# Approximate values from a learned model for materials that may not exist (not calculations)

compound	method	remark	n-type SBH [eV]
PtSn2–Si(110) interface, with segregated Sb	ML-r2SCAN with HSE06 band edges	this method failed a lab check	0.49